Estimated by a model fitted to DFT

compound & functional & remark & interface separation energy [J/m^2] \\
\hline
tetragonal PdS(110) with an orthorhombic NbB(111) overlayer & estimated r2SCAN+rVV10 & this method failed a lab check: work of separation & 2.44 \\
cubic HfRu(100) with an orthorhombic NiSi(001) overlayer & estimated r2SCAN+rVV10 & - & 4.4 \\
hexagonal Ti3AlC2(0001) with a hexagonal ThNi2(0001) overlayer & estimated r2SCAN+rVV10 & - & 4.75 \\
cubic CdTe(110) with an orthorhombic In4Te3(010) overlayer & estimated r2SCAN+rVV10 & - & 0.29 \\